Estimates for ideal, clean interfaces

## ZnO (10−10)/Sr (111) interface
ML-predicted r2SCAN+rVV10 results
remark: this method failed a lab check: a work of adhesion's change between two substrates
interface separation energy: 1.54 J/m2